According to ML-r2SCAN, W3V (space group Cm) has a largest principal plasma frequency of 6.61 eV.
At the ML-r2SCAN+rVV10 level, I-42d CuInS2(110) on P21/c TaON(100) shows a dipole-induced potential shift at the interface of -0.16 eV.